Output of a DFT surrogate for materials that may not exist

Compound; Symmetry; Method; Predicted E_gap [eV]
KSbSiS4; P21; ML-r2SCAN; 2.67